Estimates, from a fitted model

# ML-estimated band gap energy [electron-volts]; ML-estimated melting point T_m [K]; ML-estimated linear thermal expansion coefficient [×10⁻⁶ K⁻¹]; ML-estimated Debye temperature [K]; ML-estimated formation enthalpy [eV/atom]
V0.98P0.02RhO4 is 1.5 1492 6.4 466 -1.76
Zn0.55Mg0.45Ga2O4 (Fd-3m) is 4.7 2017 7.7 579 -2.34
HoNaSe2 is 3.1 1730 17 246 -1.92
Ti4H4Pb3I4O4 (Pbcn) is 1.6 924 18 169 -1.31
AlTe (aluminium monotelluride) is 2.1 1198 16 199 -0.52
In1.68Ga0.32HgSe4 is 1.5 1122 9 177 -0.56
Rb2Te0.04Se0.96Br6 is 2.0 877 40 137 -1.03
Zn5P5I3 is 2.1 1085 14 246 -0.45
Br13Cd2Er2K3 is 4.3 817 28 129 -1.81
Mg2BN2Br0.1Cl0.9 is 4.8 1484 11 470 -1.39
ZnFe0.5Al0.5RhO4 is 1.8 1719 6.9 503 -1.81
CsPbCO2.4S0.6F is 3.4 871 24 184 -1.74
K2N0.12C1.88O4 is 4.1 793 29 297 -1.74
HoFe0.57S0.43O3 is 2.4 1546 9 385 -2.73
Ba0.986Cu1.72Eu0.174In0.99Se4 is 1.6 1190 13 206 -1.03
TbH3 (terbium(III) hydride) is 2.5 1385 13 430 -0.63
KCoF4 is 3.0 978 19 340 -2.52
LiLuOsO4 is 0.56 1599 9 360 -2.36
Li0.99K0.01F is 12.7 1086 35 693 -3.21
CsYTi3O8 (R-3) is 3.2 1809 9 430 -3.31
Cu4InSb3Se7 is 1.0 879 13 206 -0.32
O5PRbZr is 5.3 1764 7.9 454 -3.08
Si0.0446B0.0014Ge0.945Rh0.009 is 0.70 906 7.1 352 0.00
Li4Ta2Se11 is 1.7 992 24 189 -0.86
Zr2Co2Sn2P9 is 0.36 1363 10 444 -0.62
CoFS is 1.9 1153 13 380 -1.31
BiOCl0.83I0.17 is 2.4 922 20 187 -1.28
Cs2Sm4CuTc4O16 is 1.1 1744 10 369 -2.51
HgY4Se0.6S7.4 is 2.1 1564 10 267 -1.90
Co0.9Fe0.1Si3P3 is 1.4 1396 7.5 622 -0.39
BaMo4As2S16 is 1.7 912 17 214 -0.60
Cs2Hg3Sb0.8S3.2 is 2.1 842 27 123 -0.61